| formula | space group | method | estimated band gap [eV] |
|---|---|---|---|
| orthorhombic BaCoO3 (barium cobaltite) | Cmcm | ML-HSE06 | 2.46 |
| tetragonal AgCoSnSe4 | P4122 | ML-HSE06 | 1.04 |
| triclinic MgZn2In4Sc3SnSbN12 | P1 | ML-G0W0 with spin-orbit coupling | 2.03 |
| monoclinic Rb5CuO2Te | Cm | ML-HSE06 | 2.29 |
| monoclinic YTa7O12 | P21/c | ML-DD-r²SCANH with spin-orbit coupling | 1.34 |
| trigonal As2S3 (arsenic(III) sulfide) | P-3m1 | ML-HSE06 | 1.23 |
| Ca3As2 | Pnma | ML-HSE06 | 1.68 |
| orthorhombic RbSe2 | Pma2 | ML-HSE06 | 1.71 |
| Al2Tl2Cd4Te5O5 | Cmc21 | ML-HSE06 | 0.80 |
| RbNa2AgO2 | Pnnm | ML-HSE06 | 3.17 |
| trigonal InCu6Pt3Cl19 | P-3 | ML-HSE06 | 1.54 |
| triclinic MgMn5Ti(PS4)6 | P1 | ML-HSE06 | 1.08 |